Rough figures, taken from calculations and perturbed at random

We ran approximate hybrid DFT (HSE06) on Sr_Hf in HfZrO4 (space group Pc, No. 7) (ordered arrangement of the alloy atoms) (remark: the host may rearrange around Sr_Hf(+1)) and found that its donor level (0/+) above Ev is 0.51 eV.
We ran approximate hybrid DFT (HSE06) on the As_Si–P_C center in 4H-SiC (space group P63mc, No. 186) (remark: As_Si–P_C(+2) can rearrange into a lower defect) and found that its pairing energy for EF at midgap (energy cost of separating the pair) is -0.78 eV.
We ran approximate hybrid DFT (HSE06) on the Cd_Ga–Sn_Ga center in wurtzite GaN and found that its donor level (0/+) above Ev is -0.07 eV.
We ran approximate hybrid DFT (HSE06) on C on N's site next to a vacancy of Al in wurtzite AlN (space group P63mc) (remark: C_N–v_Al(+2) can rearrange into a lower defect; C_N–v_Al(+2) may not be converged; C_N–v_Al can rearrange into a lower defect) and found that its transition level (2-/2+) above Ev is 2.55 eV.